Estimated by a model fitted to DFT

indium bismuthide (001) (P4/nmm)/lead sulfide (100) (Fm-3m) | ML-r²SCAN+rVV10 (remark: this method failed a lab check: work of separation) | work of separation: 0.35 J/m^2